# Values estimated by a neural network for real and hypothetical materials (not simulated directly)

compound, symmetry, system, method, remark, result
cubic Ca₅MgS₃Se₆, "Pa3̄, cubic", "Se–Ca exchange defect, charge: 0", ML-r2SCAN, -, energy to exchange two nearby atoms 3.55 eV
MoN/ZnS(110) interface, -, -, ML-r2SCAN, -, interface energy -1.95 J/m²
monoclinic CdNa₂S₆Si₂, "Cc, monoclinic", -, ML-r2SCAN, -, electron effective mass 0.52 m_e
La₃Zr in contact with amorphous HfSiO₄, -, -, ML-r2SCAN, a learned potential made the glass; this method failed a lab check, effective work function 3.69 eV
tetragonal Nb₄PdZn, "P4/mmm, tetragonal", -, ML-r2SCAN, -, bulk modulus 174 GPa
BaPa2O6, P-3m1, -, ML-r2SCAN, -, static dielectric constant 22.3
triclinic C₆H₁₇Cl₂Zr₃O₅As, "P1̄, triclinic", -, ML-HSE06, -, estimated band gap 4.78 eV
orthorhombic InS(010) on tetragonal AlGaAs₂(112) [zincblende (110)], -, -, ML-r²SCAN+rVV10 with HSE06 band edges, -, valence offset (film less substrate) -0.54 eV
monoclinic NiP₂S₆Sn, "P2₁, monoclinic", -, ML-r2SCAN, -, mean lattice thermal conductivity with one isotope of each element at 300 K by the Boltzmann equation in r2SCAN 1.32 W/(m K)
bilayer HfGaS, -, -, ML-r²SCAN+rVV10, this method failed a lab check, work of separation 0.426 J/m²
monoclinic AlAsO₄Sn, "P2₁/m, monoclinic", "V(O) (q = 0), O-rich", ML-r2SCAN, -, formation energy 4.00 eV
triclinic Co₃IrP₄Se₁₂, "P1̄, triclinic", -, ML-r²SCAN+rVV10, -, estimated band gap 0.85 eV